Estimated by a model fitted to DFT

{"formula": "α-quartz SiO2", "case": "complex of Li at an interstitial site and one Li atom in an interstitial position at nearest-neighbour separation", "xc": "ML-HSE06", "binding energy with pair and constituents neutral [eV]": 3.75}
{"formula": "bixbyite Y2O3", "case": "Zn at a site normally held by Y immediately neighbouring the Ta-on-Y substitution", "xc": "ML-estimated HSE06", "remark": "shallow levels aren't counted", "+1/0 level, VBM-referenced [eV]": 4.68}
{"formula": "monoclinic HfO2", "sg": "P21/c", "case": "substitutional Ti on the Hf sublattice paired with a Ni_i interstitial", "xc": "ML-estimated HSE06", "remark": "shallow levels aren't counted", "transition level above valence band (-1/-2) [eV]": 5.18}
{"formula": "sinoite (Si2N2O)", "case": "C atom occupying a N site next to Mn at a Si site", "xc": "surrogate HSE06", "binding energy (positive if they attract) (C_N(0) + Mn_Si(+1) → C_N–Mn_Si(+1)) [eV]": 0.34}
{"formula": "SiC", "case": "Co on the C site paired with a C vacancy in the -1 charge state, 4H", "xc": "ML-predicted HSE06", "migration barrier [eV]": 3.97}
{"formula": "InGaZnO4", "sg": "P2/m", "case": "Na occupying one Zn site and the Ge_Ga substitutional defect on neighbouring sites, an ordered alloy", "xc": "ML-estimated HSE06", "remark": "shallow levels aren't counted", "ε(+1/0) measured down from the conduction band edge [eV]": 2.89}
{"formula": "MgO", "sg": "Fm-3m", "case": "interstitial H beside P replacing a Mg atom", "xc": "estimated HSE06", "remark": "shallow levels aren't counted", "-1/-2 thermodynamic level (from VBM) [eV]": 5.77}
{"formula": "monoclinic ZrO2", "sg": "P21/c", "case": "Ca_Zr-O_i pair", "xc": "surrogate HSE06", "binding energy of the pair in charge state -2 [eV]": 0.5}